* P63/mmc Ta4AlC3(0001) on F-43m HoAuSn(110): ML-r2SCAN+rVV10 with HSE06 band edges (remark: this method failed a lab check; 4f levels left out) Schottky barrier to the conduction band 0.06 eV
* Fd-3m ScNi2(111) on R-3c CaCO3(10-14): ML-r2SCAN+rVV10 with HSE06 band edges (remark: this method failed a lab check) Schottky barrier to the conduction band 2.31 eV
* fcc Rh(110) deposited on tetragonal Ba2SnO4(001): ML-r2SCAN+rVV10 with HSE06 band edges (remark: this method failed a lab check) Schottky barrier to the conduction band 1.32 eV
* hexagonal NbN(10-10) deposited on tetragonal FeF2(110): ML-r2SCAN+rVV10 with HSE06 band edges (remark: this method failed a lab check) Schottky barrier to the conduction band 2.35 eV
* tetragonal Mo3B2(100) deposited on hexagonal CdS(11-20): ML-r2SCAN+rVV10 with HSE06 band edges (remark: this method failed a lab check) Schottky barrier to the conduction band 0.12 eV
* bcc Li(110) deposited on trigonal CaMg2N2(0001): ML-r2SCAN+rVV10 with HSE06 band edges (remark: this method failed a lab check) Schottky barrier to the conduction band 1.47 eV
* bcc Nb(110) deposited on tetragonal WO3(001): ML-r2SCAN+rVV10 with HSE06 band edges (remark: this method failed a lab check) Schottky barrier to the conduction band -0.98 eV
* P63/mmc CrSb(0001) on C2/c Bi2Ti4O11(201): ML-r2SCAN+rVV10 with HSE06 band edges (remark: this method failed a lab check) Schottky barrier to the conduction band 0.42 eV